Neural-network predictions for possibly hypothetical materials.

Calculations on UMoN2 (#62) with ML-r2SCAN yield a mean sound speed of 3.79 km/s.
With ML-r2SCAN+rVV10, we obtain for SrMo2GeTe4 (#23) a mean sound speed of 2.00 km/s.
With ML-r2SCAN, we obtain for VAg4SeS2 (Imma) a mean sound speed of 1.75 km/s.
With ML-r2SCAN, we obtain for BaAg2PAs (#107) a mean sound speed of 2.41 km/s.
Calculations on AlIn4Se8 (#216) with ML-r2SCAN yield a mean sound speed of 1.54 km/s.
With ML-r2SCAN, we obtain for Mg3Ga6CuIrRu5 (#164) a mean sound speed of 3.33 km/s.
Calculations on CdZnOsO4 (#74) with ML-r2SCAN yield a mean sound speed of 2.63 km/s.
Calculations on Ni2TiSn (#123) with ML-r2SCAN yield a mean sound speed of 2.90 km/s.
Calculations on SrBaSn(PO4)2 (P21/m) with ML-r2SCAN yield a mean sound speed of 2.41 km/s.
Calculations on Pd2AuF8 (#37) with ML-r2SCAN yield a mean sound speed of 1.78 km/s.
Calculations on cesium antimonide (Cs3Sb) (#194) with ML-r2SCAN+rVV10 yield a mean sound speed of 1.25 km/s.
Calculations on Ca3SeO2 (#71) with ML-r2SCAN yield a mean sound speed of 4.28 km/s.
With ML-r2SCAN, we obtain for TiNiAs2 (#62) a mean sound speed of 3.58 km/s.
With ML-r2SCAN, we obtain for TiInAl (#141) a mean sound speed of 3.64 km/s.
Calculations on Nb4B2SeS (P3) with ML-r2SCAN yield a mean sound speed of 4.50 km/s.
With ML-r2SCAN, we obtain for Li4Rh2B (I4/mmm) a mean sound speed of 3.20 km/s.
With ML-r2SCAN, we obtain for YHfFeSb2Ru (#99) a mean sound speed of 2.59 km/s.
Calculations on AgGa4AlTe8 (#111) with ML-r2SCAN+rVV10 yield a mean sound speed of 2.05 km/s.
With ML-r2SCAN, we obtain for RhPd3P8 (R-3) a mean sound speed of 4.19 km/s.
With ML-r2SCAN, we obtain for BaMnSi3 (I4mm) a mean sound speed of 3.59 km/s.
Calculations on CaBeOSe (#36) with ML-r2SCAN yield a mean sound speed of 3.86 km/s.
With ML-r2SCAN, we obtain for RhSn4S8 (#166) a mean sound speed of 2.95 km/s.
With ML-r2SCAN+rVV10, we obtain for CH8BNaN2O (#15) a mean sound speed of 2.61 km/s.
Calculations on Ho5Re2O12 (#12) with ML-r2SCAN yield a mean sound speed of 3.27 km/s.